Calculated results with some random noise added

At the approximate HSE06 hybrid DFT level, F on O's site next to Mg on Zr's site in monoclinic ZrO2 (P21/c) shows a pairing energy ((F_O-Mg_Zr)⁻ formed from F_O⁺ + Mg_Zr²⁻, isolated defects minus complex) of 1.01 eV. At the approximate HSE06 hybrid DFT level, a substitutional fluorine impurity at the oxygen site adjacent to hydrogen at an interstitial site in sinoite (Si₂N₂O) (remark: the host may rearrange around F_O–H_i(0); the host may rearrange around F_O(0)) shows a pairing energy (neutral pair from neutral constituents, isolated defects minus complex) of 4.11 eV. At the approximate HSE06 hybrid DFT level, a substitutional oxygen impurity at the nitrogen site adjacent to a substitutional oxygen impurity at the nitrogen site in h-BN (remark: the host may rearrange around O_N–O_N(-2)) shows a pairing energy ((O_N-O_N)²⁻ formed from O_N⁻ + O_N⁻, isolated defects minus complex) of 2.84 eV. At the approximate HSE06 hybrid DFT level, a substitutional magnesium impurity at the gallium site adjacent to a vacant gallium site in zinc-blende GaP (F4̄3m, #216) (remark: Mg_Ga–v_Ga(0) can rearrange into a lower defect; Mg_Ga–v_Ga can rearrange into a lower defect; v_Ga can rearrange into a lower defect) shows a pairing energy ((Mg_Ga-Va_Ga)⁰ formed from Mg_Ga⁻ + Va_Ga⁰ + h⁺, isolated defects minus complex) of 0.81 eV.